# Approximate values from a learned model for materials that may not exist (not first-principles results)

At the ML-HSE06+SOC level, the Al₀.₈₇₅Ga₀.₁₂₅Sb/aluminum antimonide heterojunction on GaSb(110) (remark: this method failed a lab check) shows an E_v(first layer) - E_v(second layer) of 0.06 eV.
At the ML-r2SCAN meta-GGA level, Sc2Pd9Au (P4/mmm) shows a formation energy per atom of -0.60 eV atom⁻¹.
At the ML-r2SCAN meta-GGA level, amorphous Sb68Al26Sc6 oxynitride with 33% N (remark: a learned potential made the glass) shows an estimated gap with tail states of 2.10 eV.
According to ML-r2SCAN+rVV10 with HSE06 band edges, Cl on S's site in AsS2 (P21) (in the growth that favours it most) (remark: further charges may be stable) has a formation energy for E_F in the middle of the band gap of 1.04 eV.
At the ML-r2SCAN meta-GGA level, ordered Mg₀.₀₆₂₅Zn₀.₄₃₇₅Hg₀.₅P (P3̄m1, #164) shows a G-modulus of 23.2 GPa.
According to ML-r2SCAN meta-GGA, Mg₂HgF₆ (P3̄1m, #162) has an effective mass of a hole (m*_h) of 2.30 m0.
According to ML-HSE06 hybrid DFT, LiCd₂InTe₄ (Cm, #8) has an estimated bandgap of 1.41 eV.
According to ML-r2SCAN+rVV10, a film of cubic Nb₃Pt (110) on titanium disilicide (001) [Fddd], coincidence cell 2 (remark: this method failed a lab check) has an ideal work of separation of 4.56 J m-2.
According to ML-r2SCAN meta-GGA, DyZn₄Ga₈ (I4/mmm, #139) (remark: 4f levels left out) has an estimated bandgap of 0.00 eV.
According to ML-r2SCAN meta-GGA, ScAu₃Ga₃ (Pm, #6) has a plasma energy of 4.28 eV.
According to ML-r2SCAN+rVV10, Ba₃Bi₂Te₂S₄ (P4̄2m, #111) (temperature: 300) has an isotropic average of the lattice thermal conductivity tensor at 300 K without isotopic disorder (phonon Boltzmann equation, r2SCAN meta-GGA) of 1.29 W/m-K.
At the ML-r2SCAN meta-GGA level, crystalline CuZn on top of a-ZrO₂, with 7 interfacial O atoms per nm² (remark: a learned potential made the glass; this method failed a lab check) shows a gate electrode EWF of 4.76 eV.